La3Pd2RhSn3 (space group P-62m) was studied in ML-DFT-r2SCAN, where its reflectance at 633 nm equals 51 %.
chlorine (Cl) (space group Cmce) was studied in ML-r2SCAN+rVV10 shifted to the HSE06 gap, where its refractive index at 589 nm equals 2.1.
RbIn(CO₃)₂ (space group R3̄) was studied in ML-r2SCAN+U shifted to the HSE06 gap, where its ordinary index n_o at 589 nm (E ⊥ c) equals 1.7.
Within ML-DFT-r2SCAN, ordered Zn₀.₂₅Mg₀.₇₅Se (space group P4̄3m) is found to have a highest shear-mode piezoelectric charge coefficient of 7 pC/N.
NaTmSe₂ (space group R3̄m) was studied in ML-DFT-r2SCAN, where its constant-volume specific heat capacity at 298 K equals 0.27 J/g·K.
NaZnCoSnSe₄ (space group I4̄) was studied in ML-r2SCAN+rVV10, where its phonon band centre equals 139 cm⁻¹.
Within ML-DFT-r2SCAN, AuW₁₁ (space group I4₁/amd) is found to have a solar absorptivity of the opaque material of 38 %.
Within ML-DFT-r2SCAN, Ti4NiZn (space group P4/mmm) is found to have a universal anisotropy of 1.6.
HfTiO4 (space group P21212) was studied in ML-DFT-r2SCAN, where its integrated intensity of the strongest infrared absorption band equals 1556 km/mol.
Within ML-DFT-r2SCAN, Ca4YPd5 (space group P4/mmm) is found to have a 13 component of the elastic stiffness tensor in Voigt notation of 47 GPa.
ZnGaBTe₃Se (space group P1) was studied in ML-r2SCAN+rVV10 and r2SCAN, where its maximum thickness-shear electromechanical coupling coefficient k² equals 0 %.
Within ML-DFT-r2SCAN, FrMgH₃ (space group Pm3̄m) is found to have an E(VB) − E(VB−1) of 0.42 eV.
Within ML-HSE06 + SOC, the Al₀.₆₈₇₅In₀.₃₁₂₅P–Ga₀.₁₂₅Al₀.₈₇₅As heterointerface grown on GaAs(001) is found to have a predicted band gap E_g of Al₀.₈₇₅Ga₀.₁₂₅As of 2.0 eV.
Within ML-r2SCAN+rVV10 with HSE06 band edges, a H interstitial defect (Hᵢ) in Sr₃AlP₃ (space group Cmce) (defect formation energy minimized over growth conditions) (remark: further charges may be stable) is found to have a formation energy at the VBM for charge state -1 of 2.6 eV.
Within ML-DFT-r2SCAN, Ho₆Ni₁₃Ga₃ (space group P3̄m1) is found to have a bare Drude plasma energy of 2.2 eV.
Within ML-r2SCAN + SOC, C₂₄H₂₆F₂O₂Si₂ (space group P1̄) is found to have an α (VB spin splitting) of 0.000 eV Å.
Within ML-DFT-r2SCAN, Y₂NiGe₇ (space group P4̄m2) is found to have an imaginary part of the dielectric function at 633 nm of 28.
Mg₄Sc₂Rh₃ (space group I4/mcm) was studied in ML-DFT-r2SCAN, where its absorptive part ε_2 of the interband dielectric function averaged from 800 to 2500 nm equals 34.
CaPd₄Zn₂Mo (space group R3̄m) was studied in ML-DFT-r2SCAN, where its reflectance at 550 nm equals 56 %.
Within ML-r2SCAN + SOC, C₁₃H₇F₄N (space group P2₁) is found to have an E_g (r2SCAN+SOC) of 3.3 eV.
Sc₂Ru₂CAs₂ (space group Ibam) was studied in ML-DFT-r2SCAN, where its ε_2 at 0.75 eV excluding the intraband (Drude) term equals 26.
HfTa₂NbZn₄Ni₂ (space group R32) was studied in ML-DFT-r2SCAN, where its C_abs/V of a small sphere in water (400–700 nm) equals 13 μm²/μm³.
Within ML-DFT-r2SCAN, Co₃NiGe₄ (space group Pm) is found to have a reflectance at 650 nm of 52 %.
Hf₃WN₆ (space group R3) was studied in ML-HSEsol, where its density equals 11 g cm⁻³.
Within ML-r2SCAN+rVV10, the cubic ScPt₃(110)/hexagonal WC(112̄0) interface, lattice match 2 is found to have a work function difference (ScPt₃ minus WC) of 0.0 eV.
Ge4TeS3 (space group P-1) was studied in ML-r2SCAN+rVV10 shifted to the HSE06 gap, where its long-wavelength birefringence equals 0.3.
Ba₂ScWO₆ (space group P1̄) was studied in ML-r2SCAN+U shifted to the HSE06 gap, where its predicted absorption onset relative to the band gap equals 1.41 eV.
Within ML-DFT-r2SCAN, Ac₄La₂AlGa₂Si₃ (space group Pmc2₁) is found to have a K of 54 GPa.
Within ML-r2SCAN+rVV10, SnAsSe (space group Pnna) (at 300 K) is found to have a phonon frequency below which 50% of the heat is carried of 30 cm⁻¹.
Within ML-DFT-r2SCAN, SrAuZn2Sn (space group R3m) is found to have an ε_2 at 0.5 eV excluding the intraband (Drude) term of 36.
Be₃Zn₄Bi₄ (space group R3̄) was studied in ML-DFT-r2SCAN, where its quasi-static Q_LSPR (−ε_1/ε_2) at 633 nm equals 0.0.
NaNO3 (space group C2/m) was studied in ML-DFT-r2SCAN, where its predicted volume deformation potential of the band gap a_V equals -0.1 eV.